Values estimated by a neural network for possibly hypothetical materials:

We ran ML-r2SCAN+rVV10 with HSE06 band edges on ZrAl3(101)/CaS(100) (remark: this method failed a lab check) and found that its Φ_Bn is 0.71 eV. We ran ML-r2SCAN+rVV10 with HSE06 band edges on monoclinic MoO2(010)/hexagonal RbO(0001) (remark: this method failed a lab check) and found that its Φ_Bn is 2.67 eV.